Machine-learning estimates for materials that may not exist.

According to ML-r2SCAN+rVV10, Ba2YLaSe4 (P2/m) has an absorptive part of the interband relative permittivity at 1.5 eV of 1.39.

According to ML-DFT (r2SCAN), tetragonal Y₂Pt₃InP₄ (P-4m2, #115) has an absorptive part of the interband relative permittivity at 1.5 eV of 17.9.

According to ML-DFT (r2SCAN), tetragonal TiRu₂GaC (P4/mmm, #123) has an absorptive part of the interband relative permittivity at 1.5 eV of 20.9.

At the ML-DFT (r2SCAN) level, Ni2CuSi4 (I4/mmm) shows an absorptive part of the interband relative permittivity at 1.5 eV of 19.8.

At the ML-DFT (r2SCAN) level, tetragonal La₂AuPt₃Sn₄ (P-4m2, #115) shows an absorptive part of the interband relative permittivity at 1.5 eV of 17.3.

At the ML-DFT (r2SCAN) level, Zr5SnIn3 (P63/mcm) shows an absorptive part of the interband relative permittivity at 1.5 eV of 22.0.

At the ML-r2SCAN+rVV10 level, monoclinic Zr₄SiO₅ (C2/m, #12) shows an absorptive part of the interband relative permittivity at 1.5 eV of 9.7.

According to ML-DFT (r2SCAN), tetragonal Y₂Sc₂Ge₂C (I4/mmm, #139) has an absorptive part of the interband relative permittivity at 1.5 eV of 18.8.

At the ML-DFT (r2SCAN) level, tetragonal YSc₂SnB (P4/mmm, #123) shows an absorptive part of the interband relative permittivity at 1.5 eV of 17.7.

According to ML-DFT (r2SCAN), BaAlF (P-6m2) has an absorptive part of the interband relative permittivity at 1.5 eV of 10.0.

According to ML-DFT (r2SCAN), rhombohedral La₂Ge₂Te (R-3m, #166) has an absorptive part of the interband relative permittivity at 1.5 eV of 18.4.

At the ML-DFT (r2SCAN) level, cubic Ru₅Re₂₄ (I-43m, #217) shows an absorptive part of the interband relative permittivity at 1.5 eV of 45.3.